Estimated by a model fitted to DFT

ML-predicted r2SCAN+rVV10 gives a Ce(111)/PtSi(011) (MnP type) stack (remark: this method has passed no lab check, and failed one on pairs that react) a work of separation W_sep of 3.3 J/m2.
ML-predicted r2SCAN+rVV10 gives a cubic Ca(110)/tetragonal WSi2(110) junction a work of separation W_sep of 2 J/m2.
ML-predicted r2SCAN+rVV10 predicts that a β-Co(110)/cubic Ba3SnO(110) junction has a work of separation W_sep of 1.4 J/m2.
ML-predicted r2SCAN+rVV10 gives a tetragonal Ca4Sb2O(001)/cubic GaN(100) junction a work of separation W_sep of 2.8 J/m2.
ML-predicted r2SCAN+rVV10 predicts that a CsCl-type HoRh(100)/orthorhombic Zn2SnO4(010) [spinel (110)] junction (remark: this method failed a lab check: work of separation) has a work of separation W_sep of 4 J/m2.
ML-predicted r2SCAN+rVV10 predicts that a hexagonal Hf(0001)/tetragonal CuMnAs(100) junction has a work of separation W_sep of 3.4 J/m2.
ML-predicted r2SCAN+rVV10 predicts that a cubic CoAl(110)/cubic AuZn(110) junction has a work of separation W_sep of 3 J/m2.
ML-predicted r2SCAN+rVV10 predicts that C2/m Sr2Ru3O10(100) on Pm-3n Cr3Si(111) has a work of separation W_sep of 3.6 J/m2.
ML-predicted r2SCAN+rVV10 gives a cubic YSb(100)/tetragonal Ni3P(110) junction a work of separation W_sep of 1.7 J/m2.
ML-predicted r2SCAN+rVV10 gives Pm-3m YMg(111) on Fm-3m Pb(111) a work of separation W_sep of 2 J/m2.
ML-predicted r2SCAN+rVV10 gives a Pb(001)/CaMoO4(001) (scheelite type) stack (remark: this method failed a lab check: a work of adhesion's change between two substrates) a work of separation W_sep of 0.4 J/m2.
ML-predicted r2SCAN+rVV10 predicts that P63/mmc ZrNi3(10-10) on Fm-3m LaS(100) has a work of separation W_sep of 2.4 J/m2.
ML-predicted r2SCAN+rVV10 gives a yellow TlI(010)/tetragonal SnO2(100) junction a work of separation W_sep of 0.4 J/m2.
ML-predicted r2SCAN+rVV10 predicts that a tetragonal InGaAs2(001) [zincblende (100)]/cubic CuI(110) junction has a work of separation W_sep of 0.4 J/m2.
ML-predicted r2SCAN+rVV10 predicts that a cubic LuNiSb(110)/monoclinic As2Se3(010) junction has a work of separation W_sep of 1.3 J/m2.
ML-predicted r2SCAN+rVV10 gives a rhombohedral NaErS2(10-11)/hexagonal CdSe(11-20) junction a work of separation W_sep of 0.5 J/m2.
ML-predicted r2SCAN+rVV10 predicts that a cubic LaRu2(100)/orthorhombic Cu3Ge(001) junction has a work of separation W_sep of 2.8 J/m2.
ML-predicted r2SCAN+rVV10 predicts that an orthorhombic CrB(010)/face-centered cubic Al(110) junction has a work of separation W_sep of 4.1 J/m2.
ML-predicted r2SCAN+rVV10 predicts that a Ca(001)/Mo2C(111) (ζ-Fe2N type) stack (remark: this method has passed no lab check, and failed one on pairs that react) has a work of separation W_sep of 2.2 J/m2.
ML-predicted r2SCAN+rVV10 gives an orthorhombic TiGe2(001)/cubic ScAl3(111) junction a work of separation W_sep of 2.7 J/m2.
ML-predicted r2SCAN+rVV10 gives P63/mcm Sc5Ge3(10-11) on Im-3m V(110) a work of separation W_sep of 3.1 J/m2.
ML-predicted r2SCAN+rVV10 predicts that P4/mmm BaNb4O6(001) on Pm-3m SrZrO3(100) (remark: this method failed a lab check: work of separation) has a work of separation W_sep of 2.6 J/m2.
ML-predicted r2SCAN+rVV10 gives a hexagonal GaN(0001)B/cubic Si(111) junction a work of separation W_sep of 2.4 J/m2.
ML-predicted r2SCAN+rVV10 gives a pyrite-type PdSb2(100)/tetragonal CuMnAs(100) junction a work of separation W_sep of 1.5 J/m2.